Machine-learning estimates, not calculations

Within surrogate HSE06 hybrid DFT, Ni on Hf's site next to interstitial N in monoclinic HfO2 (P21/c) is found to have an E_b (> 0 is attractive) for (Ni_Hf–N_i)[1−] from Ni_Hf[2−] + N_i[1+] of 1.79 eV.